Estimated by a model fitted to DFT

When the aluminum vacancy next to an arsenic atom at an interstitial site in zinc-blende AlAs (F-43m) is calculated with ML-HSE06, the binding energy of the complex formed via v_Al(-2) + As_i(0) → v_Al–As_i(-2) is 2.23 eV.

We ran ML-estimated HSE06 on the Cd_Ge-V_Ge pair in quartz-type GeO2 and found that its energy lowering upon pairing, Cd_Ge(+1) + v_Ge(0) → Cd_Ge–v_Ge(+1) is 2.95 eV.

When the Ge_Si-Sb_C complex in 3C-SiC (F-43m) is calculated with ML-predicted HSE06, the charge-conserving binding energy for Ge_Si(0) + Sb_C(+1) → Ge_Si–Sb_C(+1) is -0.18 eV.

We ran estimated HSE06 on a Ta_Hf substitution beside phosphorus substituting for oxygen in monoclinic HfO2 and found that its binding energy at E_F = the conduction band's bottom is 0.34 eV.

When an interstitial Cu atom directly beside a single O interstitial in HfZrO4 (Pc) (an ordered alloy) is calculated with ML-predicted HSE06, the binding energy (Fermi level at mid-gap) is 0.69 eV.

We ran surrogate HSE06 on the nearest-neighbour configuration of O at an interstitial site and La occupying one Sn site in rutile SnO2 and found that its defect-pair binding energy for La_Sn(0) + O_i(+1) → La_Sn–O_i(+1) is 1.52 eV.

We ran ML-predicted HSE06 on Be on Mg's site next to interstitial K in MgO (Fm-3m) and found that its complex binding energy, Be_Mg(0) + K_i(+1) → Be_Mg–K_i(+1) is 0.51 eV.

We ran estimated HSE06 on a complex of an interstitial Li atom and an interstitial Cr atom at nearest-neighbour separation in germanium and found that its neutral-state association energy is 0.41 eV.

When a complex of the O-on-Ti substitution and a single Br atom replacing O at nearest-neighbour separation in rutile TiO2 (P42/mnm) is calculated with surrogate HSE06, the pair binding energy at total charge +5 is 0.88 eV.

When barium replacing a silicon atom next to magnesium at a silicon site in low quartz (SiO2) is calculated with estimated HSE06, the binding energy (positive if they attract) (Fermi level at mid-gap) is 0.58 eV.

We ran ML-predicted HSE06 on a B_Sn substitution paired with silicon on the oxygen site in litharge-type SnO and found that its charge-neutral pair binding energy is 1.44 eV.

We ran ML-HSE06 on Ca on B's site next to Ti on B's site in zinc-blende BAs and found that its binding energy (positive if they attract) (between neutral defects) is 1.2 eV.

When a nearest-neighbor pair of interstitial nitrogen and bromine on the nitrogen site in α-GaN is calculated with surrogate HSE06, the binding energy (Fermi level at the valence band's top) is -2.66 eV.

We ran ML-HSE06 on Cu occupying one Mo site directly beside N occupying one S site in bulk 2H-MoS2 and found that its energy gain upon Cu_Mo(-2) + N_S(-1) → Cu_Mo–N_S(-3) is -0.66 eV.

When the Ca_Cd-Fe_i complex in zinc-blende CdTe is calculated with estimated HSE06, the fixed-charge binding energy (q = 0) is 0.12 eV.

We ran estimated HSE06 on P at a site normally held by Ge and a single Au atom replacing Si on neighbouring sites in SiGe, ordered as zinc blende (the real alloy is random) and found that its neutral binding energy is 1.58 eV.

We ran ML-HSE06 on the C-on-O substitution next to Te at a site normally held by O in α-Al2O3 and found that its binding energy of the complex formed via C_O(-2) + Te_O(0) → C_O–Te_O(-2) is 0.93 eV.

We ran estimated HSE06 on Y substituting for Ga as a nearest neighbour of a single Fe interstitial in In0.5Ga0.5As, with In and Ga in alternate (001) planes (the real alloy is mostly random) and found that its binding energy (positive if they attract) (Y_Ga(0) + Fe_i(+1) → Y_Ga–Fe_i(+1)) is 0.14 eV.

When the In_Ga substitutional defect and an extra Li atom between lattice sites on neighbouring sites in monoclinic Ga2O3 is calculated with ML-predicted HSE06, the binding energy for E_F pinned at the host's own trapped hole's level is 0.03 eV.

When a N-on-O substitution paired with a vanadium interstitial in wurtzite beryllium oxide is calculated with estimated HSE06 hybrid DFT, the binding energy (positive if they attract) (between neutral defects) is 5.94 eV.

When Fe replacing a Ti atom next to Se on the O site in tetragonal SrTiO3 is calculated with ML-estimated HSE06, the binding energy when E_F lies at the host's own trapped hole's level is 0.2 eV.

We ran estimated HSE06 on the N_C-O_C pair in diamond and found that its binding energy (attraction positive) for N_C(0) + O_C(0) → N_C–O_C(0) is 3.74 eV.

When the 1NN complex of Be on the B sublattice with Hf substituting for B in h-BN (P63/mmc) is calculated with ML-estimated HSE06, the binding energy (positive if they attract) (Fermi level at the conduction band's bottom) is -0.18 eV.

When one Na atom in an interstitial position adjacent to Ni at an interstitial site in cubic Y2O3 (Ia-3) is calculated with ML-predicted HSE06, the charge-conserving binding energy for Na_i(+1) + Ni_i(+2) → Na_i–Ni_i(+3) is -0.46 eV.